Calculated results with some random noise added

{"formula": "C", "case": "mobile interstitial Sb, q = 0, diamond-cubic, unpaired electrons: 1", "xc": "approximate HSE06", "hopping barrier for long-range diffusion (in all three dimensions) [eV]": 5.56}
{"formula": "BAs", "sg": "F-43m", "case": "interstitial silicon diffusion, zinc-blende, charge 0", "xc": "approximate r2SCAN", "diffusion barrier (in all three dimensions) [eV]": 1.57}
{"formula": "HfO2", "sg": "P21/c", "case": "F on interstitial sites with charge -1, monoclinic", "xc": "approximate HSE06", "migration barrier (within the (1 0 0) plane) [eV]": 1.86}
{"formula": "Si", "sg": "Fd-3m", "case": "sulfur migration by the interstitial mechanism, diamond-cubic, charge 0", "xc": "approximate r2SCAN", "diffusion barrier (in all three dimensions) [eV]": 0.64}
{"formula": "HfZrO4", "sg": "Pc", "case": "migration of interstitial gold, ordered ferroelectric, charge +3", "xc": "approximate r2SCAN", "remark": "r2SCAN's barrier changed by +0.33 eV from the smaller supercell to the larger, so it may not be converged in the cell's size", "kinetic barrier to long-range diffusion (along [1 0 0]) [eV]": 2.05}
{"formula": "anatase TiO2", "case": "+1 state of mobile interstitial Cu", "xc": "approximate HSE06", "long-range migration barrier (in all three dimensions) [eV]": 0.42}
{"formula": "Al2O3", "sg": "R-3c", "case": "Mo_i^+2, corundum, unpaired electrons: 2", "xc": "approximate r2SCAN", "remark": "1 of the search's elastic bands or relaxations gave no result, which could hide a lower path", "migration energy (along [0 0 1]) [eV]": 3.35}
{"formula": "La2O3", "sg": "P-3m1", "case": "interstitial Zr atoms in charge state +2, hexagonal, unpaired electrons: 2", "xc": "approximate r2SCAN", "diffusion barrier (within the (0 0 1) plane) [eV]": 1.97}
{"formula": "SiO2", "sg": "P3221", "case": "Cr migration by the interstitial mechanism, α-quartz, charge 0, unpaired electrons: 4", "xc": "approximate r2SCAN", "migration enthalpy (along [0 0 1]) [eV]": 0.62}
{"formula": "wurtzite ZnO", "case": "vacancy-mediated Na_Zn (V_Zn partner) in the -3 charge state", "xc": "approximate HSE06", "remark": "The guest and the vacancy have formal charges of one sign, so they may repel, and be kept together only by the definition", "energy barrier for diffusion (excluding formation) (within the (0 0 1) plane) [eV]": 1.24}
{"formula": "ZrO2", "sg": "P21/c", "case": "interstitial Au atom [-1], monoclinic", "xc": "approximate HSE06", "remark": "The r2SCAN search in 96 sites also met a path whose top is at only about 1.3 eV", "migration barrier (within the (1 0 0) plane) [eV]": 2.68}
{"formula": "Si2N2O", "sg": "Cmc21", "case": "ruthenium migration by the interstitial mechanism, orthorhombic, charge +1, unpaired electrons: 3", "xc": "approximate r2SCAN", "migration barrier (along [0 0 1]) [eV]": 0.71}
{"formula": "rhombohedral LaAlO3", "case": "S on the O site paired with a O vacancy carrying total charge +2", "xc": "approximate HSE06", "rate-limiting migration barrier (in all three dimensions) [eV]": 1.05}
{"formula": "CaF2", "sg": "Fm-3m", "case": "P_int carrying total charge -1, fluorite-type", "xc": "approximate r2SCAN", "migration barrier (within the (1 1 1) plane) [eV]": 0.36}
{"formula": "Ge", "case": "interstitially diffusing Ru with charge 0, diamond-cubic, unpaired electrons: 2", "xc": "approximate HSE06", "migration barrier (in all three dimensions) [eV]": 0.63}
{"formula": "GaP", "case": "Cu_i, q = +1, zinc-blende", "xc": "approximate r2SCAN", "migration energy (in all three dimensions) [eV]": 0.35}
{"formula": "fcc Pt", "case": "Cu_Pt–V_Pt pair", "xc": "approximate r2SCAN", "migration barrier (in all three dimensions) [eV]": 1.74}
{"formula": "ZnTe", "sg": "F-43m", "case": "Cl(Te) diffusing via V(Te) in charge state +1, zinc-blende", "xc": "approximate r2SCAN", "hopping barrier for long-range diffusion (in all three dimensions) [eV]": 2.13}
{"formula": "SnO2", "sg": "P42/mnm", "case": "O-site F with an adjacent O vacancy carrying total charge +1, rutile", "xc": "approximate r2SCAN", "remark": "The lowest form has the vacancy as far from the guest as the definition allows, so they may repel, and be kept together only by the definition; In r2SCAN, at the highest saddle, a mostly filled level lies 0.13 eV above the host's conduction edge, so with that method's gap the defect may not hold this charge there", "hopping barrier for long-range diffusion (in all three dimensions) [eV]": 2.86}
{"formula": "rhombohedral YOF", "case": "interstitial La atoms carrying total charge +3", "xc": "approximate HSE06", "remark": "In r2SCAN the search met a form with two or more host atoms on other elements' sites, 3.7 eV under the path's top", "long-range migration barrier (within the (0 0 1) plane) [eV]": 4.06}
{"formula": "AlN", "sg": "P63mc", "case": "Au migration by the interstitial mechanism, wurtzite, charge +1", "xc": "approximate r2SCAN", "migration barrier (within the (0 0 1) plane) [eV]": 0.95}
{"formula": "SiC", "sg": "F-43m", "case": "S substituting Si and migrating via a Si vacancy, q = 0, 3C, unpaired electrons: 2", "xc": "approximate r2SCAN", "diffusion barrier (in all three dimensions) [eV]": 5.04}